Approximate values from a learned model for known or invented materials (not calculations):

amorphous As28Ge7Se65 | ML-r²SCAN+rVV10 (remark: a learned potential made the glass) | formation energy per atom (E_form) -0.07 eV/atom
(ZrO₂)₀.₅₂(TiO₂)₀.₄₈ glass | ML-r²SCAN with HSE06's shift (remark: a learned potential made the glass; this method failed a lab check) | estimated Tauc band gap 4.23 eV
P4₂/mnm GeO₂(100)/Pm3̄m Mg₃NF₃(100) stack | ML-r²SCAN+rVV10 with HSE06 band edges | ΔE_v (GeO₂ relative to Mg₃NF₃) -1.16 eV
P4/mbm V3B2(100) on Pbam PbZrO3(011) | ML-r²SCAN+rVV10 with HSE06 band edges (remark: this method failed a lab check) | φ_Bn 0.85 eV